Task: estimate the ML-r2SCAN+U result for paired Cr-on-P and P-on-Cr antisites in Cr1 Fe1 O12 P2 Ta2 (space group I222, No. 23) (charge: 0).
Answer: site-exchange energy for two neighboring atoms 2.35 eV

Q: What does ML-r2SCAN+rVV10 with HSE06 band edges give for rhombohedral LaAlO3(10-14)/SrIn2P2(0001)?
A: The ΔEv (LaAlO3 relative to SrIn2P2) is -3.58 eV.

Task: estimate the ML-r2SCAN+rVV10 with HSE06 band edges result for SrMg2Bi2(10-11)/SnSe(100) [Pnma].
Answer: ΔEv (SrMg2Bi2 relative to SnSe) 1.05 eV

Task: estimate the ML-r2SCAN+D3 result for non-crystalline Ge61Se30Sb9 (remark: a learned potential made the glass).
Answer: energy of formation -0.04 eV per atom

Q: What does ML-r2SCAN+U give for O6 Pb1 Te1 V1 (space group P-31c, No. 163) (at 300 K)?
A: The isotopically pure lattice thermal conductivity is 3.4 W/m·K.

Task: estimate the ML-r2SCAN and PBEsol+U result for Sc2GeS4 (space group Fd-3m).
Answer: optical dielectric constant 11.8

Task: estimate the ML-r²SCAN result for Ni2 Pt4 Rh3 (space group C2/m, No. 12).
Answer: K0 246 GPa

Q: What does ML-r²SCAN give for amorphous Mg74Al26 oxide (remark: a learned potential made the glass)?
A: The energy of formation is -2.86 eV per atom.

Q: What does ML-r²SCAN give for a neutral vacancy on the In sublattice in Au3 In1 Pd7 Ti6 (space group P4/mmm, No. 123) (In-rich)?
A: The formation enthalpy is 1.92 eV.

Task: estimate the ML-r2SCAN+rVV10 result for the Al-ended 211 MAX-structured V2AlC(0001)–Pt(111) interface (remark: this method failed a lab check).
Answer: W_sep 4.81 J/m2

Task: estimate the ML-PBEsol+U result for ScAlTl2F8 (space group I4/mcm).
Answer: optical dielectric constant 2.93

Q: What does ML-r²SCAN give for Co on InP(110)?
A: The interfacial energy per unit area (γ_int) is 1.36 J/m2.

Task: estimate the ML-r2SCAN+rVV10 result for amorphous Ga41Sn15Se27Te17 (remark: a learned potential made the glass).
Answer: Young's modulus 41.1 GPa

Q: What does ML-r²SCAN give for Al5 Sn5 Sr2 (space group P3m1, No. 156)?
A: The ΔEf is -0.19 eV per atom.

Task: estimate the ML-r2SCAN+rVV10 result for non-crystalline In2O3–HfO2–SnO2 (29.9 mol% In2O3, 55.8 mol% HfO2, 14.3 mol% SnO2) (remark: a learned potential made the glass).
Answer: formation energy E_f -2.66 eV per atom

Task: estimate the ML model of a learned potential result for amorphous Te35Sb13S52.
Answer: density (d) 4.28 g/cm^3

Task: estimate the ML-r²SCAN result for non-crystalline P2O5-Al2O3 (molar ratio 96:4) (remark: a learned potential made the glass).
Answer: static relative permittivity εr 5.17

Q: What does ML-r2SCAN+U give for a neutral vacancy on the O sublattice in Bi1 Ni1 O5 Ta1 (space group P-1, No. 2) (O-rich)?
A: The formation enthalpy is 4.23 eV.

Task: estimate the ML model of the study of a defect (r2SCAN, against HSE06's band edges) result for the H interstitial in Al1 Ga3 N4 (space group Pm, No. 6) (remark: further charges may be stable).
Answer: mid-gap defect formation energy in the most favourable chemical-potential limit 2.07 eV

Task: estimate the ML-HSE06 + spin-orbit coupling result for the Ge/Al0.375Ga0.625As heterojunction on a (001) Zn0.1875Mg0.8125S substrate (remark: this method failed a lab check).
Answer: ΔEv (Ge relative to Al0.375Ga0.625As) 0.80 eV

Q: What does ML-r²SCAN give for Ir2ZnGe (space group P4/mmm)?
A: The average linear thermal expansivity at T = 300 K is 11.6 ppm/K.

Q: What does ML-HSE give for manganotantalite (MnTa2O6)?
A: The optical dielectric constant is 4.45.

Task: estimate the ML-HSE result for Ni1 O3 Sr2 (space group Immm, No. 71).
Answer: optical dielectric constant 4.13

Q: What does ML-r2SCAN+rVV10 give for the monazite-structured LaPO4(001)–Au(001) interface (remark: this method failed a lab check)?
A: The W_sep is 0.61 J/m2.

Task: estimate the ML-r²SCAN result for a neutral vacancy on the Ga sublattice in Ga2 Li1 Rh4 Y1 (space group P4/mmm, No. 123) (Ga-rich).
Answer: formation enthalpy 3.95 eV

Q: What does ML-r²SCAN give for Cs5Cd5I4Br6Cl5 (space group P21)?
A: The average electron effective mass is 0.41 m_e.

Task: estimate the ML-r2SCAN+rVV10 result for the HfTe2/ML GeS junction.
Answer: unrelaxed separation energy per unit area 0.27 J/m2

Task: estimate the ML-r2SCAN+rVV10 result for Pt2NiGa (space group I4/mmm).
Answer: ΔEf -0.46 eV per atom

Task: estimate the ML-r²SCAN result for the (2 1 0) surface of Cu7 Ru1 (space group Fm-3m, No. 225).
Answer: work function φ 4.61 eV

Task: estimate the ML-HSE06 + spin-orbit coupling result for Al0.625Ga0.375As/GaP on GaAs(001) (remark: this method failed a lab check).
Answer: ΔEv (Al0.625Ga0.375As relative to GaP) -0.07 eV

Q: What does ML-r2SCAN+rVV10 give for Y2CBr2 (space group R-3m)?
A: The hole effective mass is 1.82 m_e.

Q: What does ML-r²SCAN give for the Cd impurity in Ti at T = 600 K?
A: The Gibbs energy of GB segregation is -0.26 eV.